Task: estimate the ML-r2SCAN meta-GGA result for the Ce10Zn2Sn9(11-23) surface in R-3c, #167.
Answer: E_surf 0.93 J m⁻²

Task: estimate the ML-r2SCAN meta-GGA result for the Ni10P7S(1 1 1) surface in P4/m, #83.
Answer: E_surf 0.84 J m⁻²

Q: What does ML-r2SCAN meta-GGA give for the antiperovskite InNi3N(1 1 0) surface?
A: The E_surf is 1.51 J m⁻².

Q: What does ML-r2SCAN+rVV10 give for the Rb2Te3(1 1 1) surface in Pnma, #62?
A: The E_surf is 0.27 J m⁻².